Estimates for ideal, clean interfaces

{"formula": "Pbcn V2C(110) on P-4m2 InGaAs2(100) [zincblende (110)]", "xc": "ML-r²SCAN+rVV10", "remark": "this method failed a lab check: work of separation", "interface separation energy [J/m2]": 3.47}
{"formula": "face-centered cubic gold(111)/monoclinic tantalum diarsenide (101̄) stack", "xc": "ML-r²SCAN+rVV10", "interface separation energy [J/m2]": 1.43}